Calculated results with some random noise added

When substitutional aluminum on the silicon sublattice paired with nitrogen in place of one oxygen atom in hafnon, HfSiO4 is calculated with approximate HSE06, the binding energy (positive if they attract) (Al_Si(-1) + N_O(0) → Al_Si–N_O(-1)) is -0.04 eV.
We ran approximate HSE06 on a complex of a B_Si substitution and Te in place of one Si atom in silicon and found that its equilibrium binding energy at the valence band's top is 1.26 eV.
When a nearest-neighbor pair of a Ti_Si substitution and a Si_N substitution in β-Si3N4 in P63/m is calculated with approximate HSE06, the energy released by the reaction Si_N(+2) + Ti_Si(0) + h⁺ → Si_N–Ti_Si(+3) is 3.26 eV.
When Si occupying one Hf site directly beside Ga at a site normally held by Hf in HfZrO4 in Pc (an ordered alloy) is calculated with approximate HSE06 (remark: the host may rearrange around Ga_Hf–Si_Hf(+1)), the binding energy of the complex formed via Ga_Hf(0) + Si_Hf(+1) → Ga_Hf–Si_Hf(+1) is 0.2 eV.
We ran approximate HSE06 on a single Zr atom replacing La adjacent to interstitial H in hexagonal La2O3 and found that its pair binding energy (Zr_La(-1) + H_i(-1) → Zr_La–H_i(-2)) is 0.16 eV.
When a Ca atom occupying a Ga site beside an As atom occupying a N site in wurtzite GaN in P63mc is calculated with approximate HSE06 (remark: As_N–Ca_Ga can rearrange into a lower defect), the binding energy associated with As_N(+1) + Ca_Ga(0) → As_N–Ca_Ga(+1) is 0.61 eV.
We ran approximate HSE06 on a complex of magnesium in place of one silicon atom and a F_i interstitial in α-quartz SiO2 (remark: Mg_Si–F_i(-1) can rearrange into a lower defect; Mg_Si–F_i can rearrange into a lower defect; the host may rearrange around Mg_Si(0); F_i can rearrange into a lower defect) and found that its binding energy (attraction positive) for Mg_Si(0) + F_i(-1) → Mg_Si–F_i(-1) is 1.55 eV.
When a complex of F on the O site and an extra, interstitial O atom in polar orthorhombic HfO2 is calculated with approximate HSE06 (remark: F_O–O_i(-1) has rearranged away from the named sites), the binding energy with the Fermi level at mid-gap is 1.14 eV.
When Mg on Sc's site next to Si on Sc's site in cubic Sc2O3 in Ia-3 is calculated with approximate HSE06, the binding energy (attraction positive) for Mg_Sc(-1) + Si_Sc(+1) → Mg_Sc–Si_Sc(0) is 0.61 eV.
We ran approximate HSE06 on Ge on the C site beside substitutional Be on the C sublattice in diamond (C) and found that its binding energy associated with Be_C(-1) + Ge_C(0) → Be_C–Ge_C(-1) is 0.97 eV.
When substitutional iron on the titanium sublattice next to a vacant oxygen site in tetragonal SrTiO3 in I4/mcm is calculated with approximate HSE06 (remark: sensitive to the host's soft mode; the perfect host can distort, which the reference lacks), the energy gain upon Fe_Ti(0) + v_O(+2) → Fe_Ti–v_O(+2) is 0.3 eV.
When F at a S site paired with Ta substituting for Mo in 2H-MoS2 in P63/mmc is calculated with approximate HSE06, the binding energy of the -1 complex is 0.61 eV.
When Hf replacing an Al atom next to a vacant Al site in θ-Al2O3 is calculated with approximate HSE06 (remark: v_Al(-3) may not be converged), the energy gain upon Hf_Al(+1) + v_Al(-3) → Hf_Al–v_Al(-2) is 1.36 eV.
When a nearest-neighbor pair of P replacing a Te atom and a Cl atom occupying a Te site in cubic ZnTe is calculated with approximate HSE06, the Fermi-level-dependent binding energy at mid-gap is 0.6 eV.
We ran approximate HSE06 on a Be_B substitution paired with a vacancy on the nitrogen site in h-BN and found that its neutral complex dissociation energy is 5.33 eV.
We ran approximate HSE06 on a nearest-neighbor pair of the Mg vacancy and B substituting for Mg in rock-salt MgO and found that its binding energy (positive if they attract) (B_Mg(+1) + v_Mg(-2) → B_Mg–v_Mg(-1)) is 1.93 eV.